Estimates from a network trained on simulations for possibly hypothetical materials:

With ML-DFT (r2SCAN), we obtain for the (100) facet of In5AgSe4S4 (space group C2, No. 5) an ionization energy of 5.91 eV. Calculations on (NH4)2C6O8N6 (space group C2/m) with ML-hybrid DFT (HSE06) yield a predicted band gap of 3.04 eV. With ML-r2SCAN with HSE06 band edges, we obtain for PtIn2 in contact with c-BN(110) (remark: this method failed a lab check) an electron barrier of 2.22 eV. Calculations on Ce5Nb3V2O20 (space group Cm) with ML-DFT (r2SCAN) yield a hole mass of 31.6 m_e. With ML-r2SCAN+rVV10 with HSE06 band edges, we obtain for cubic strontium chloride (110)/tetragonal lead titanate (100) a valence offset (film less substrate) of -1.06 eV. Calculations on Sb3Y in contact with a-Al2O3, with 2 O/nm² at the interface with ML-DFT (r2SCAN) (remark: a learned potential made the glass; this method failed a lab check) yield an effective work function of 4.27 eV. With ML-r2SCAN+rVV10, we obtain for amorphous Si47Zr36Pd17 oxynitride with 46% N (remark: a learned potential made the glass) a density of 4.47 g/cm³. With ML-DFT (r2SCAN), we obtain for the (110) facet of Mn5Se4 (space group I4/m, No. 87) an adsorption energy of H by r2SCAN of 0.84 eV. Calculations on LaAl0.75Sc0.25O3/Ba0.5Pb0.5ZrO3 on BaZrO3(001) with an ML model of a dielectric-dependent hybrid with spin–orbit coupling (remark: this method failed a lab check) yield an electron barrier from the first layer into the second of -0.72 eV. With ML-DFT (r2SCAN), we obtain for neutral v_La in MoCrLa3O6Se3 (space group P6_3/m, No. 176) (La-rich conditions) a defect formation energy of 10.26 eV. Calculations on the (010) facet of Ti3PdPt2P2Zn (space group Amm2, No. 38) with ML-DFT (r2SCAN) yield a work function of 4.34 eV. With ML-hybrid DFT (HSE06), we obtain for v_O in FeGa2Na9O9 (space group I-43m, No. 217) (remark: further charges may be stable) a transition level above valence band (+1/0) of 2.36 eV.